KMgSb2Se6 [P21/c] was studied in ML-r2SCAN with spin–orbit coupling, where its energy separation of the spin-split conduction bands equals 0.0 meV.